Estimates, from a fitted model

# ML-estimated bandgap [eV]; ML-estimated bulk modulus B [GPa]; ML-estimated total thermal conductivity [W m⁻¹ K⁻¹]; ML-estimated volume per atom V₀ [Å³]
H₂INdO₅ | 4.09 60 1.2 12.7
Rb₂Pt₀.₀₆Pd₀.₉₄Cl₆ | 1.91 14.7 0.9 27
CuMnO₇P₂ | 2.39 78 3.7 11.2
HoFe₀.₆₂Cr₀.₃₈O₃ | 1.89 184 3.3 11.2
Cs₃S₄ | 2.33 14.4 0.68 36
S₃Si₂ | 3.23 19.1 5.6 23
Ca₀.₀₃Ba₀.₉₇Se | 3.46 41.4 3.6 35
HNSr₂ (space group Fd3̄m, no. 227) | 1.90 49.2 2.6 19.7
BGa₃Na₃Se₉Tl₃ | 2.14 25.3 0.43 26
O₁₃Sb₆Se₁₁Sn₆Tb₂ | 1.53 48.7 1.1 20
Y(AgSe)3 | 1.11 55 0.49 23
P₄Sn₃ | 0.87 47.1 5.1 22
Bi₄NaO₁₂Ta₃ | 3.41 98 1.2 13.8
Dy₄Li₃Na₃S₆Te₃ | 2.32 41.1 1.4 24
AlCl₆Cs₂Na | 7.09 21.7 0.69 28
BaMg₀.₉₂Ni₀.₀₈SbF | 1.18 43.9 2.0 26
AgCu₀.₉Rb₀.₁Ga₂Te₄ | 1.22 43.5 1.7 29
Hg₄I₆S | 2.34 16.4 0.30 36
Cs₂ZnSi₀.₀₅Ge₂.₉₅S₈ | 3.31 21.4 0.9 28
Al₂FeTe₄ | 1.43 30.7 2.2 29
K₂CdSe₁.₉Cr₀.₁O₆ | 4.02 43.3 1.4 16.2
ZnCd3(SCl2)2 | 3.27 34.0 1.0 24
HgNa₂Te₂ | 1.35 21.9 0.55 30
ErSCl₀.₉₈I₀.₀₂ | 3.71 32.5 2.5 26
Gd0.4Ga1.6O3 | 4.82 150 4.5 12.0
In₃O₆Pr | 3.11 166 4.6 13.4
Cs2Hg3Te4 | 1.82 19.2 0.32 37
AlAs₂Cs₃S₈ | 2.51 14.5 0.8 31
LaGd3S6 | 2.18 78 1.3 23
Na2Co3B2O7 | 2.95 90 3.2 10.7
Ba2ScPO6 | 5.08 152 4.5 12.9
Cs2Ti2W9Se13 | 0.54 39.7 1.4 24